Estimates from a network trained on simulations for known or invented materials:

Within ML-r2SCAN meta-GGA, ZrZn2Pt5Al4 intermetallic (I4/mmm) is found to have an electronic DOS g(EF) of 0.29 per eV per atom.